- K3B5O8(OH)2 (C2, no. 5): ML-HSE06 estimated min. direct gap 6.7 eV
- B15H16N4O (P-1): ML-HSE06 estimated min. direct gap 4.7 eV
- SrGa(BO3)F2 (P-62c): ML-r²SCAN estimated min. direct gap 6.1 eV
- zirconium iron oxide (ZrFeO4) (P21/c, no. 14): ML-r2SCAN+U estimated min. direct gap 0.8 eV
- BiInOS2 (Aem2, no. 39): ML-r²SCAN estimated min. direct gap 1.8 eV
- SrSbO2Br (Cmcm, no. 63): ML-HSE06 estimated min. direct gap 4.2 eV
- Sr2DyGaSe5 (Cmc21): ML-r²SCAN (remark: 4f levels left out) estimated min. direct gap 1.6 eV
- bismuth cobalt fluoride (BiCoF6) (P-1, no. 2): ML-r2SCAN+U estimated min. direct gap 1.8 eV